Surrogate-model predictions

bixbyite indium sesquioxide (Ia-3), Y_In-Mo_In pair | estimated HSE | binding energy of the complex for Fermi level at the host's own trapped hole's level (positive = bound) 0.11 eV
A-type lanthanum(III) oxide, Si_La-C_O pair | ML-HSE | binding energy of the complex for (C_O–Si_La) (q = +3) from C_O (q = +2) + Si_La (q = +1) (positive = bound) 1.89 eV